Estimated by a model fitted to DFT

According to surrogate HSE06, a Co_i interstitial beside a F_C substitution in 4H-SiC (remark: shallow levels aren't counted) has a transition level for 0/-1 relative to the VBM of 3.02 eV.